Rough figures, taken from calculations and perturbed at random.

Approximate HSE predicts the pairing energy (energy released on pairing) for Mg<sub>Hf</sub>′′ + W<sub>Hf</sub>′ ⇌ (Mg<sub>Hf</sub>–W<sub>Hf</sub>)′′′ for the W<sub>Hf</sub>–Mg<sub>Hf</sub> pair in baddeleyite-type HfO<sub>2</sub> to be -0.50 eV.
We consider the H<sub>i</sub>–Vac<sub>Mg</sub> pair in periclase (MgO), for which the approximate HSE pairing energy (energy released on pairing) for neutral defects is 7.42 eV.
Applied to the Zr<sub>Al</sub>–Ge<sub>Al</sub> pair in corundum (Al<sub>2</sub>O<sub>3</sub>) (remark: some electrons of Ge_Al–Zr_Al(-3) may be the host's own), approximate HSE gives the ε(2−/3−) − E<sub>v</sub> as 7.59 eV.
If you need the band offset CBM(second layer) − CBM(first layer) for the interface of AlGaSb (56.25% Al) with AlSb, pseudomorphic on Al<sub>0.5625</sub>Ga<sub>0.4375</sub>Sb(001), approximate HSE06 + spin-orbit coupling gives about 0.16 eV.
In this work, the Schottky barrier to the conduction band for TiB2 on α-Ga2O3(0001) (remark: this method failed its lab check) at the approximate r2SCAN with HSE06 band edges level is -0.09 eV.
When the Cl–vacancy pair moving on the O sublattice in zircon-type ZrSiO<sub>4</sub> (I4<sub>1</sub>/amd, No. 141, 1+ charge state) (remark: At the highest saddle the closed shell isn't the lowest electronic state) is treated with approximate HSE, the peak energy of the highest guest-atom jump is 3.5 eV.
Here the relative energy (Ge site in the 2nd Ge atomic layer vs. main interface site) for Be in place of Ge at the interface of GaAs on Ge(110) (1.46×10¹⁴ per cm²) is given by approximate r²SCAN as about 0.2 eV.
Note that the approximate r2SCAN+rVV10 energy per unit area to separate the interface into unrelaxed slabs for monolayer GaSe on a Mo (100) electrode (remark: the sheet didn't stay whole) is 4.38 J/m^2.
In approximate r²SCAN, the ΔE<sub>seg</sub> (GaAs bulk → interface) associated with Cd incorporated on Al or Ga sites at the Al<sub>0.25</sub>Ga<sub>0.75</sub>As/GaAs(001) heterojunction interface (incorporated dose: 0.78x10^14 at/cm2) is about -0.08 eV.
Property: work per unit area to separate the interface without relaxation; system: a CoIr/a-HfO<sub>2</sub> stack (remark: a learned potential made the glass); approximate r²SCAN value: 2.66 J/m^2.
Using approximate r²SCAN, we find that the ΔE<sub>seg</sub> (GaAs bulk → interface) for Sn incorporated on Ga or In sites at the In<sub>0.5</sub>Ga<sub>0.5</sub>P/GaAs(001) heterojunction interface (incorporated dose: 1.56x10^14 at/cm2) is about -0.10 eV.
The table lists the approximate HSE pairing energy (energy released on pairing) for neutral defects for the F<sub>i</sub>–Fe<sub>Ga</sub> pair in wurtzite GaN (P6<sub>3</sub>mc, No. 186) (remark: Fe_Ga–F_i can rearrange into a lower defect; F_i can rearrange into a lower defect) as about 0.30 eV.
With exchange and correlation described by approximate r2SCAN (VASP, relaxed), the segregation energy E<sub>seg</sub> from the bulk for the Se-doped a-Ti<sub>0.50</sub>Si<sub>0.50</sub>/Si contact (sample 17, dopant on Si site 8 in the film, coordination 7 Ti + 3 Si) is -1.2 eV.
